Fe4NaGe2 [P42/mnm] | ML-r²SCAN | largest sphere-integrated spin magnetic moment 2.79 μB
Al3Ir2 [I4/mmm] | ML-r²SCAN | largest sphere-integrated spin magnetic moment 0.31 μB